Surrogate-model predictions

Task: estimate the ML-HSE06 hybrid DFT result for the Cd–Ti complex ($\mathrm{Cd_{Hf}}$–$\mathrm{Ti_{Hf}}$) in monoclinic hafnium(IV) oxide [P2$_{1}$/c] (remark: shallow levels aren't counted).
Answer: transition level below conduction band (-2/-3) 1.38 eV